cesium lithium oxide CsLiO (#139), (103) surface plane | ML-r2SCAN+rVV10 | predicted band gap at the surface: 1.44 eV
SiP4H8 (#14), (001) surface plane | ML-r2SCAN+rVV10 | predicted band gap at the surface: 3.57 eV
indium niobium oxide In4Nb2O11 (#2), (010) surface plane | ML-r2SCAN | predicted band gap at the surface: 2.56 eV
Zn3(BO3)(NbO4) (#8), (010) surface plane | ML-r2SCAN | predicted band gap at the surface: 2.88 eV
C8H8N2O4S2 (#2), (010) surface plane | ML-r2SCAN | predicted band gap at the surface: 3.22 eV
Ti2ON2 (I4/mmm), (001) surface | ML-r2SCAN | predicted band gap at the surface: 0.94 eV
BaSbF5 (#57), (211) surface plane | ML-r2SCAN | predicted band gap at the surface: 5.03 eV
strontium niobium oxide Sr5Nb4O15 (#164), (10-11) surface plane | ML-r2SCAN | predicted band gap at the surface: 2.95 eV
yttrium indium tin oxide Y3In5Sn2O14 (#121), (102) surface plane | ML-r2SCAN | predicted band gap at the surface: 1.09 eV
NbVF10 (P-1), (021) surface | ML-r2SCAN+rVV10 | predicted band gap at the surface: 3.14 eV
barium calcium sulfide BaCaS2 (#14), (111) surface plane | ML-r2SCAN+rVV10 | predicted band gap at the surface: 2.64 eV
Tl2Au2P2O6 (C2/m), (100) surface | ML-r2SCAN+rVV10 | predicted band gap at the surface: 1.82 eV
S (#152), (10-11) surface plane | ML-r2SCAN+rVV10 | predicted band gap at the surface: 1.82 eV
nickel thallium gallium fluoride NiTlGaF6 (#149), (11-20) surface plane | ML-r2SCAN+U | predicted band gap at the surface: 3.83 eV
FeGaF6 (R-3), (10-14) surface | ML-r2SCAN+U | predicted band gap at the surface: 2.60 eV
silver chromium oxide AgCrO2 (#9), (010) surface plane | ML-r2SCAN+U | predicted band gap at the surface: 1.06 eV